YAlN2 (Pmc21), N migration by the interstitial mechanism, path: the easiest / ML-HSE06 on a learned potential's paths / migration barrier 1.33 eV
Hf₅TaC₆ (C2/m, #12) / ML-DFT (r2SCAN) / predicted band gap 0.00 eV